Properties predicted by machine learning for materials that may not exist (not simulated directly)

Crystal	Space group	Functional	Average acoustic velocity [km/s]
SeRu2Ge2	I4/mmm	ML-r²SCAN	3.15
Ti5TaCo6	Immm	ML-r²SCAN	3.73
Si10H9PbN3O6AsV	P-1	ML-r2SCAN+rVV10	2.53
Cr4MnGaN2	Pmma	ML-r²SCAN	4.38